Note: every value here is a machine-learned estimate of the named method's result; none was calculated or measured. Some random noise has been added.

For reference, the estimated r2SCAN+rVV10 relaxed work of separation (impurity left on the energetically preferred surface) for ZrO2-ended cubic perovskite-type BaZrO3(001) coated with Ir(001), with 8.5 atoms of Cl per square nanometre at the boundary (remark: this method failed a lab check: a work of adhesion's change between two substrates) is about 0.7 J/m2.
Modelling the 1NN complex of the Sb_O substitutional defect with Mg occupying one Cu site in Cu2O (Pn-3m) with estimated HSE06, one finds that the pair binding energy (neutral charge states, negative if unbound) is 0.7 eV.
Density functional theory with estimated HSE06 puts the full dissociation energy (cost of separating the cluster into a vacancy and individual dopants, all neutral) for a monovacancy with one Ga and three Si substituted in its first shell in Ge (Fd-3m) at 0.9 eV.
Note on NiAl(110) deposited over 0.90 ML of Si on molybdenum disilicide-type MoSi2(001) (remark: not checked against measurements): relaxed work of separation (cost per unit area of detaching the film, with the impurity on the more favourable face) with estimated r2SCAN is 1.70 J/m².
The interface segregation energy (lowest-energy interface site minus semiconductor bulk site) for a single S atom replacing Si at the interface of amorphous Al0.5Ca0.5O0.91N0.23 on Si3Ge(001) (remark: an idealized interface; a learned potential made the glass), according to estimated r2SCAN, is -1.27 eV.
Question: For a substitutional Ti atom with a substitutional La atom as its nearest neighbour in Ge, what is the binding energy (energy released when two neutral defects form a neutral pair) in estimated HSE06? Answer: 2.1 eV.
For the Ru2Si/SiGe(001) heterointerface hosting the Ru interstitial (remark: an idealized interface), estimated r2SCAN gives the interfacial segregation energy (energy at the preferred interface site, taking the semiconductor interior as zero) as -2.14 eV.
The entry for one Mg atom in place of a host Ge atom sitting between the TaSi2 film and the Ge(110) surface (remark: an idealized interface) records the estimated r2SCAN segregation energy (negative when the best interface site is more stable than a site inside the semiconductor) as -1.2 eV.
At the estimated HSE06 level, the complex binding energy (sum of the two neutral formation energies minus that of the neutral pair) for one Y atom in place of a host Si atom and C at an interstitial site on neighbouring sites in SiGe, ordered as zinc blende (the real alloy is random) is about 1.8 eV.
With exchange and correlation described by estimated r2SCAN, the best-site segregation energy for the Zr interstitial at the buried interface of LaGe-covered Si(111) (remark: an idealized interface) is about -1.5 eV.
When the Pd_i defect directly beside the Al_i defect in rock-salt MgO is treated with estimated HSE06, the neutral-pair binding energy is about 3.44 eV.
This section concerns Pd(001) in contact with MoO2(100) (tugarinovite structure) across an interface containing S impurities at 9.1e14 cm⁻² (remark: not checked against measurements), whose relaxed separation work (lower of the values for leaving the impurity on the film or on the substrate) in estimated r2SCAN is about 0.42 J/m2.
Estimated HSE06 puts the defect-pair binding energy for a pair of adjacent defects in HfZrO4 (Pc) comprising Sb substituting for O and Sr at a site normally held by Hf (remark: all defects neutral) at 2.46 eV.
If you need the pair binding energy for the Nb-on-W substitution and the Zr interstitial in adjacent positions in the bulk 2H-WS2 lattice (remark: all defects neutral), estimated HSE06 gives 1.68 eV.
We consider Si substituting for O paired with one Br atom in place of a host O atom at nearest-neighbour distance in polar orthorhombic HfO2, for which the estimated HSE06 defect-pair binding energy (all species neutral, positive for attraction) is 2.1 eV.
